Q: What does ML-r2SCAN+U give for WS(CoS4) (#15)?
A: The largest sphere-integrated spin magnetic moment is 1.12 μ_B.

Task: estimate the ML-r²SCAN result for Ta9Zn4Fe9Ge2 (Pmmm).
Answer: largest sphere-integrated spin magnetic moment 1.90 μ_B

Q: What does ML-r2SCAN+rVV10 give for Ag2MnGeTe4 (Pmn21)?
A: The largest sphere-integrated spin magnetic moment is 4.34 μ_B.

Q: What does ML-r²SCAN give for CaCo5As3 (#63)?
A: The largest sphere-integrated spin magnetic moment is 1.49 μ_B.

Q: What does ML-r2SCAN+rVV10 give for HgIrF6 (#2)?
A: The largest sphere-integrated spin magnetic moment is 0.57 μ_B.

Task: estimate the ML-r2SCAN+rVV10 result for MnZrS3 (P21/m).
Answer: largest sphere-integrated spin magnetic moment 4.16 μ_B

Q: What does ML-r²SCAN give for DyCo2In3 (#63) (remark: 4f moments left out)?
A: The largest sphere-integrated spin magnetic moment is 1.47 μ_B.

Q: What does ML-r²SCAN give for LaCo2N3 (#63)?
A: The largest sphere-integrated spin magnetic moment is 1.27 μ_B.

Task: estimate the ML-r²SCAN result for Mn2RhP (#119).
Answer: largest sphere-integrated spin magnetic moment 3.69 μ_B

Q: What does ML-r²SCAN give for Mo3Sb3B8 (#25)?
A: The largest sphere-integrated spin magnetic moment is 0.31 μ_B.

Task: estimate the ML-r2SCAN+rVV10 result for C14H12FeN2O4S (#2).
Answer: largest sphere-integrated spin magnetic moment 2.52 μ_B

Q: What does ML-r2SCAN+rVV10 give for NbMoTe4 (#187)?
A: The largest sphere-integrated spin magnetic moment is 0.61 μ_B.

Task: estimate the ML-r2SCAN+rVV10 result for FeSc2TeSe3 (P1).
Answer: largest sphere-integrated spin magnetic moment 3.24 μ_B

Q: What does ML-r2SCAN+U give for Cs2MnCl5 (#8)?
A: The largest sphere-integrated spin magnetic moment is 3.77 μ_B.

Task: estimate the ML-r²SCAN result for Nd2MnIr4Ga3 (#11) (remark: 4f moments left out).
Answer: largest sphere-integrated spin magnetic moment 3.73 μ_B

Task: estimate the ML-r2SCAN+U result for Cu2HgPtO5 (#12).
Answer: largest sphere-integrated spin magnetic moment 0.66 μ_B